We used a machine-learned model to estimate what the named method would give for every value below; these are not calculations or measurements. Some random noise has been added.

Note on the first-neighbour pair formed by one S atom in place of a host Te atom and N substituting for Te in ZnTe (F-43m) (remark: all defects neutral): pair binding energy with ML-HSE06 is about 0.4 eV.
With the ML-HSE06 functional, the binding energy (cost of moving the two defects far apart, all species neutral) for one Sn atom in place of a host Zn atom and Co substituting for Zn in adjacent positions in the ZnO lattice works out to 1.0 eV.
Here the neutral binding energy (referenced to the two isolated neutral defects, positive if pairing is favoured) for Mo on the Zn sublattice with one Cl atom in an interstitial position as its nearest neighbour in zinc-blende ZnTe is given by ML-HSE06 as 3.1 eV.
The pair stabilization energy (energy saved by combining two neutral defects into a neutral complex) for an empty O lattice site and the Na_i defect on neighbouring sites in α-Al2O3, according to ML-HSE06, is about 2.11 eV.
According to ML-HSE06, the neutral-pair binding energy (positive when the pair is more stable than its separate neutral parts) for monolayer WSe2 containing one Cd atom in place of a host W atom and the Ti-on-W substitution as nearest neighbours equals 1.0 eV.
Checked the ML-HSE06 defect binding energy (pair and separate parts all uncharged, positive means bound) for Au at an interstitial site adjacent to substitutional As on the O site in Hf0.5Zr0.5O2 in hafnia's polar orthorhombic form, with Hf and Zr in alternate (001) planes and got 1.9 eV.
The table lists the ML-HSE06 binding energy for the Br-on-N substitution next to an extra Co atom between lattice sites in cubic BN (remark: all defects neutral) as 0.8 eV.
At the ML-HSE06 level, the binding energy (drop in energy from two distant neutral defects to one neutral pair) for a complex of an extra O atom between lattice sites and an interstitial Ta atom at nearest-neighbour separation in WS2 (P63/mmc) is 2.22 eV.
If you need the pair stabilization energy (energy saved by combining two neutral defects into a neutral complex) for the nearest-neighbour configuration of substitutional Ta on the Si site and an extra Ru atom between lattice sites in 3C-SiC, ML-HSE06 gives 0.6 eV.
Estimated neutral-pair binding energy for the nearest-neighbour pair of one Au atom in an interstitial position and substitutional Cu on the Hf site in monoclinic HfO2 (ML-HSE06): 2.7 eV.
For the complex binding energy (sum of the two neutral formation energies minus that of the neutral pair) of the Nb_i defect with a vacant B site as its nearest neighbour in zinc-blende BAs, ML-HSE06 yields 3.3 eV.
This section concerns Te occupying one O site in the first coordination shell of an interstitial S atom in hexagonal La2O3 (remark: all defects neutral), whose defect-pair binding energy in ML-HSE06 is 0.76 eV.
Within ML-HSE06, the neutral-pair binding energy for substitutional Si on the Se site with the Pd_i defect as its nearest neighbour in WSe2 (P63/mmc) comes to 2.4 eV.
Applied to Na at an interstitial site in the first coordination shell of substitutional Zn on the La site in rhombohedral LaAlO3, ML-HSE06 gives the pair binding energy (neutral charge states, negative if unbound) as 6.5 eV.
For reference, the ML-HSE06 defect binding energy (pair and separate parts all uncharged, positive means bound) for the Ca_Sc substitutional defect and a vacant Sc site in adjacent positions in the Sc2O3 lattice is about -1.4 eV.
With the ML-HSE06 functional, the binding energy (cost of moving the two defects far apart, all species neutral) for Co at an interstitial site and vanadium at an interstitial site side by side in GeO2 (P42/mnm) works out to 0.4 eV.
With ML-HSE06, the defect-defect binding energy for a single H interstitial paired with the Li_i defect at nearest-neighbour distance in InP (F-43m) (remark: all defects neutral) is 0.9 eV.
